Estimates for ideal, clean interfaces

When AlTi4N3(0001) on cubic hafnium oxide (111) is calculated with ML-estimated r2SCAN+rVV10 (remark: this method failed a lab check: work of separation), the work of separation (WoS) is 2.25 J/m^2.

When cubic tantalum nitride (100) on SrGa4(103) is calculated with ML-estimated r2SCAN+rVV10, the work of separation (WoS) is 1.34 J/m^2.

We ran ML-estimated r2SCAN+rVV10 on fcc cobalt(111) on SrGa4(103) and found that its work of separation (WoS) is 2.78 J/m^2.

When molybdenum(110) bonded to nickel germanide (210) is calculated with ML-estimated r2SCAN+rVV10 (remark: this method has passed no lab check, and failed one on pairs that react), the interfacial cleavage energy is 3.47 J/m^2.

We ran ML-estimated r2SCAN+rVV10 on YMg(110) on ZrRu(100) and found that its work of separation (WoS) is 4.4 J/m^2.

We ran ML-estimated r2SCAN+rVV10 on R-3m KErTe2(10-11) on P21/c HfO2(10-1) and found that its work of separation (WoS) is 0.88 J/m^2.

When copper(II) sulfide (0001) on FeNi3(111) is calculated with ML-estimated r2SCAN+rVV10, the work of separation (WoS) is 2.57 J/m^2.

We ran ML-estimated r2SCAN+rVV10 on silver subfluoride (01-11) on niobium diboride (0001) and found that its work of separation (WoS) is 3.23 J/m^2.

We ran ML-estimated r2SCAN+rVV10 on Pm-3m VIr3(100) on P4/mmm MnGa(001) and found that its work of separation (WoS) is 5.97 J/m^2.

When Fm-3m Ni(111) on Pnma MgB4(001) is calculated with ML-estimated r2SCAN+rVV10 (remark: this method failed a lab check: work of separation), the work of separation (WoS) is 3.64 J/m^2.

We ran ML-estimated r2SCAN+rVV10 on tetragonal molybdenum dioxide (100) on magnesium fluoride (110) (remark: this method failed a lab check: work of separation) and found that its work of separation (WoS) is 1.05 J/m^2.

We ran ML-estimated r2SCAN+rVV10 on YIr2(110) on copper tantalum sulfide (110) (remark: this method failed a lab check: work of separation) and found that its work of separation (WoS) is 2.24 J/m^2.

We ran ML-estimated r2SCAN+rVV10 on I4/mmm WSi2(001) on Pm-3m Ni3Ge(100) and found that its work of separation (WoS) is 5.67 J/m^2.

When Pm-3m LiTl(100) on P4/mmm CuAu(110) is calculated with ML-estimated r2SCAN+rVV10, the work of separation (WoS) is 1.98 J/m^2.

When platinum ditelluride (0001) on tantalum disilicide (10-11) is calculated with ML-estimated r2SCAN+rVV10, the work of separation (WoS) is 1.22 J/m^2.

We ran ML-estimated r2SCAN+rVV10 on lanthanum lutetium oxide (100) on magnesium aluminate (110) and found that its work of separation (WoS) is 2.75 J/m^2.

When molybdenum diphosphide (010) on δ-NbN(100) is calculated with ML-estimated r2SCAN+rVV10, the work of separation (WoS) is 1.76 J/m^2.

We ran ML-estimated r2SCAN+rVV10 on strontium(111) bonded to palladium silicide (11−21) (remark: this method has passed no lab check, and failed one on pairs that react) and found that its interfacial cleavage energy is 2.12 J/m^2.

We ran ML-estimated r2SCAN+rVV10 on Pnma ZrPtGe(001) on Fd-3m Si(100) (remark: this method failed a lab check: work of separation) and found that its work of separation (WoS) is 3 J/m^2.

When SrTl(111) on yttrium oxyfluoride (0001) is calculated with ML-estimated r2SCAN+rVV10 (remark: this method failed a lab check: work of separation), the work of separation (WoS) is 0.54 J/m^2.

When InGaSb2(001) [zincblende (100)] on rubidium azide (001) is calculated with ML-estimated r2SCAN+rVV10, the work of separation (WoS) is 0.58 J/m^2.

We ran ML-estimated r2SCAN+rVV10 on scandium monogermanide (111) on nickel disilicide (111) and found that its work of separation (WoS) is 2 J/m^2.

When Im-3m Cr(111) on Pbcn Mo2C(101) is calculated with ML-estimated r2SCAN+rVV10, the work of separation (WoS) is 4.63 J/m^2.

We ran ML-estimated r2SCAN+rVV10 on Ta2GaC(0001) on HfW2(111) and found that its work of separation (WoS) is 6.64 J/m^2.

We ran ML-estimated r2SCAN+rVV10 on zirconium monogermanide (001) on Ru5Si3(110) and found that its work of separation (WoS) is 3.62 J/m^2.

We ran ML-estimated r2SCAN+rVV10 on Fm-3m Al(111) on R-3m MgAl2Se4(0001) (remark: this method failed a lab check: work of separation) and found that its work of separation (WoS) is 0.26 J/m^2.

We ran ML-estimated r2SCAN+rVV10 on TaMoN(001) on Ti5Si4(001) and found that its work of separation (WoS) is 2.28 J/m^2.

When cobalt disulfide (100) on La2GeI2(0001) is calculated with ML-estimated r2SCAN+rVV10 (remark: this method failed a lab check: work of separation), the work of separation (WoS) is 0.33 J/m^2.

We ran ML-estimated r2SCAN+rVV10 on Pb(111) on SiC(10−10) (4H structure) (remark: this method failed its lab check) and found that its interfacial cleavage energy is 1.85 J/m^2.

When I41/amd YSi2(103) on Fd-3m Si(100) is calculated with ML-estimated r2SCAN+rVV10 (remark: this method failed a lab check: work of separation), the work of separation (WoS) is 1.81 J/m^2.

When tantalum diboride (10-11) on barium hexafluorotitanate (11-20) is calculated with ML-estimated r2SCAN+rVV10 (remark: this method failed a lab check: work of separation), the work of separation (WoS) is 0.48 J/m^2.

When I4/mmm Pt2Si(100) on Fd-3m ZrW2(100) is calculated with ML-estimated r2SCAN+rVV10, the work of separation (WoS) is 4.62 J/m^2.